Surrogate-model predictions

Calculations on LaRh2(110) grown on tetragonal YSi2(001) with ML-r²SCAN+rVV10 yield a work of interfacial separation of 3.78 J/m^2.
With ML-r²SCAN+rVV10, we obtain for Co2MnAl(100) grown on YSb(100) a work of interfacial separation of 2.23 J/m^2.
Calculations on MgCu2(100) grown on LaNi2(110) with ML-r²SCAN+rVV10 yield a work of interfacial separation of 2.54 J/m^2.
With ML-r²SCAN+rVV10, we obtain for NbSe2(0001) grown on CaS(100) (remark: this method failed a lab check: work of separation) a work of interfacial separation of 0.4 J/m^2.
With ML-r²SCAN+rVV10, we obtain for CoSi2(111) grown on Au2O3(100) (remark: this method failed a lab check: work of separation) a work of interfacial separation of 3.95 J/m^2.
With ML-r²SCAN+rVV10, we obtain for YbHg(111) grown on MgPd(100) a work of interfacial separation of 2.73 J/m^2.
With ML-r²SCAN+rVV10, we obtain for Si3Ge(110) [diamond structure (100)] grown on Sr2Nb2O7(010) a work of interfacial separation of 0.76 J/m^2.
Calculations on Cmce CoGe2(110) on P63/mmc PdTe(10-10) with ML-r²SCAN+rVV10 yield a work of interfacial separation of 1.74 J/m^2.